Estimated by a model fitted to DFT

A complex of an In_Si substitution and N at a C site in 4H-SiC was studied in ML-predicted HSE06, where its pair binding energy for a Fermi level at the conduction band's bottom equals 1.14 eV.
Within ML-HSE06, a complex of arsenic in place of one oxygen atom and lanthanum on the zirconium site in monoclinic ZrO2 is found to have a binding energy when E_F lies at mid-gap of 0.39 eV.